Values estimated by a neural network for real and hypothetical materials (not calculations).

We ran ML-r2SCAN meta-GGA on NiSi64 in P-43m, no. 215 and found that its effective mass of electrons is 0.38 m0.